# ML estimates (not first-principles results)

Compound; Symmetry; Functional; Result
La12Ni5Al; Immm, no. 71; ML-r²SCAN; net magnetic moment μ 0.00 Bohr magnetons per atom
LiTeOF5; P1; ML-r²SCAN; ΔE(VB1–VB2) 0.04 eV